Estimated by a model fitted to DFT

When a Ca atom occupying a Si site paired with Ta replacing a C atom in 4H-SiC is calculated with ML-estimated HSE06, the binding energy (positive if they attract) (between neutral defects) is 3.72 eV.

When Ti on the Al site next to an extra, interstitial Li atom in wurtzite AlN [P63mc] is calculated with ML-estimated HSE06, the defect-pair binding energy for Ti_Al(-1) + Li_i(+1) → Ti_Al–Li_i(0) is 1.18 eV.

We ran surrogate HSE06 on P on the Se site paired with a F atom at an interstitial site in 2H-WSe2 [P63/mmc] and found that its binding energy (positive if they attract) (P_Se(-1) + F_i(-1) → P_Se–F_i(-2)) is -0.28 eV.

We ran ML-estimated HSE06 on Cl on O's site next to Y on Ge's site in rutile GeO2 and found that its energy lowering upon pairing, Cl_O(+1) + Y_Ge(-1) → Cl_O–Y_Ge(0) is 0.64 eV.

We ran ML-estimated HSE06 on the 1NN complex of an interstitial Mn atom with C on the Zr sublattice in monoclinic ZrO2 [P21/c] (remark: shallow levels aren't counted) and found that its transition level above valence band (+4/+3) is 1.19 eV.

We ran ML-HSE06 on a nearest-neighbor pair of interstitial O and C at an O site in α-quartz SiO2 and found that its charge-conserving binding energy for C_O(+2) + O_i(0) → C_O–O_i(+2) is 5.16 eV.

We ran ML-predicted HSE06 on Be substituting for Hf as a nearest neighbour of one Ti atom in place of a host Hf atom in Hf0.5Zr0.5O2 in hafnia's polar orthorhombic form, with Hf and Zr in alternate (001) planes (remark: shallow levels aren't counted) and found that its transition level for 0/-1 relative to the VBM is 1.34 eV.

We ran ML-estimated HSE06 on Pd substituting for Si beside substitutional In on the Si sublattice in diamond cubic Si [Fd-3m] and found that its neutral-state association energy is 1.21 eV.

We ran estimated HSE06 on an interstitial F atom next to S substituting for As in zinc-blende GaAs and found that its binding energy for E_F pinned at mid-gap is 0.54 eV.

We ran estimated HSE06 on one Hf atom in place of a host Ga atom next to Na on the Zn sublattice in InGaZnO4 [P2/m] (an ordered alloy) (remark: shallow levels aren't counted) and found that its +1/0 thermodynamic level (from VBM) is 0.12 eV.

We ran ML-estimated HSE06 on C on N's site next to Hf on Si's site in orthorhombic Si2N2O and found that its binding energy for all-neutral constituents is -0.36 eV.

We ran surrogate HSE06 on the first-neighbour pair formed by the N-on-O substitution and the Ge-on-La substitution in hexagonal La2O3 (remark: shallow levels aren't counted) and found that its energy of the +3/0 transition above the valence band top is 2.08 eV.